Surrogate-model predictions

With estimated r2SCAN+rVV10, we obtain for the BaWO₄(001) (I4₁/a)/SiS₂(010) (Ibam) interface a work per unit area to separate the interface into two free surfaces of 0.34 J m-2.
Calculations on the WC(112̄0) (P6̄m2)/DyH₂(111) (Fm3̄m) interface with estimated r2SCAN+rVV10 yield a work per unit area to separate the interface into two free surfaces of 2.75 J m-2.
Calculations on the WSi₂(101) (I4/mmm)/La₂BiO₂(101) (I4/mmm) interface with estimated r2SCAN+rVV10 yield a work per unit area to separate the interface into two free surfaces of 1.47 J m-2.
Calculations on I4/mcm Co2B(211) on Fm-3m Co(100) with estimated r2SCAN+rVV10 yield a work per unit area to separate the interface into two free surfaces of 4.55 J m-2.
With estimated r2SCAN+rVV10, we obtain for the AgInTe₂(001) (I4̄2d)/RbAu(100) (Pm3̄m) interface a work per unit area to separate the interface into two free surfaces of 0.84 J m-2.
Calculations on the LuMg(100) (Pm3̄m)/MgAg(100) (Pm3̄m) interface with estimated r2SCAN+rVV10 yield a work per unit area to separate the interface into two free surfaces of 2.63 J m-2.
With estimated r2SCAN+rVV10, we obtain for the Ni₅Ge₃(100) (C2)/MnF₂(110) (P4₂/mnm) interface (remark: this method failed a lab check: work of separation) a work per unit area to separate the interface into two free surfaces of 0.95 J m-2.
With estimated r2SCAN+rVV10, we obtain for the HfH₂(112) (I4/mmm)/Cu₁₅Si₄(110) (I4̄3d) interface a work per unit area to separate the interface into two free surfaces of 3.21 J m-2.
Calculations on the TiB(001) (Pnma)/FeNi(101) (P4/mmm) interface with estimated r2SCAN+rVV10 yield a work per unit area to separate the interface into two free surfaces of 4.28 J m-2.
Calculations on the CoGe(100) (C2/m)/HoHg(100) (Pm3̄m) interface with estimated r2SCAN+rVV10 yield a work per unit area to separate the interface into two free surfaces of 3.44 J m-2.
Calculations on the MgAu(111) (Pm3̄m)/HfB₂(0001) (P6/mmm) interface with estimated r2SCAN+rVV10 yield a work per unit area to separate the interface into two free surfaces of 3.47 J m-2.
Calculations on RuAl(110) on NaTaO3(120) (orthorhombic perovskite structure) with estimated r2SCAN+rVV10 (remark: this method failed a lab check: a work of adhesion's change between two substrates) yield a reversible work per unit area to separate the interface into two free surfaces of 1.15 J m-2.
With estimated r2SCAN+rVV10, we obtain for the KBr(110) (Fm3̄m)/ZnO₂H₂(101) (P2₁2₁2₁) interface a work per unit area to separate the interface into two free surfaces of 0.42 J m-2.
With estimated r2SCAN+rVV10, we obtain for the TlInSe₂(100) (I4/mcm)/SrAgP(101̄0) (P6₃/mmc) interface a work per unit area to separate the interface into two free surfaces of 0.68 J m-2.
With estimated r2SCAN+rVV10, we obtain for the W₅Si₃(110) (I4/mcm)/Ca₄Bi₂O(001) (I4/mmm) interface (remark: this method failed a lab check: work of separation) a work per unit area to separate the interface into two free surfaces of 1.43 J m-2.
With estimated r2SCAN+rVV10, we obtain for the W₂B(001) (I4/mcm)/CoPt(001) (P4/mmm) interface a work per unit area to separate the interface into two free surfaces of 6.43 J m-2.
Calculations on the YB₄(100) (P4/mbm)/CdS(111)A (F4̄3m) interface with estimated r2SCAN+rVV10 (remark: this method failed a lab check: work of separation) yield a work per unit area to separate the interface into two free surfaces of 1.93 J m-2.
With estimated r2SCAN+rVV10, we obtain for the Ca₂AsI(101̄4) (R3̄m)/SrS(100) (Fm3̄m) interface a work per unit area to separate the interface into two free surfaces of 0.98 J m-2.
Calculations on the Li(110)/Pt-ended PtCoO₂(0001) interface with estimated r2SCAN+rVV10 (remark: this method has passed no lab check, and failed one on pairs that react) yield a reversible work per unit area to separate the interface into two free surfaces of 3.75 J m-2.
Calculations on R-3m RbTbSe2(10-11) on P-3m1 Er2O2Se(0001) with estimated r2SCAN+rVV10 yield a work per unit area to separate the interface into two free surfaces of 0.32 J m-2.
With estimated r2SCAN+rVV10, we obtain for Fddd Sc2Se3(001) on Fd-3m C(111) a work per unit area to separate the interface into two free surfaces of 1.73 J m-2.
With estimated r2SCAN+rVV10, we obtain for the CuScS₂(112̄0) (P3m1)/Pr₂O₃(0001) (P3̄m1) interface a work per unit area to separate the interface into two free surfaces of 1.15 J m-2.
With estimated r2SCAN+rVV10, we obtain for the ZnGeN₂(100) (Pna2₁)/GdVO₄(110) (I4₁/amd) interface a work per unit area to separate the interface into two free surfaces of 1.03 J m-2.
Calculations on the Co(0001)/rock salt-structured TaN(001) interface with estimated r2SCAN+rVV10 (remark: this method has passed no lab check, and failed one on pairs that react) yield a reversible work per unit area to separate the interface into two free surfaces of 3.92 J m-2.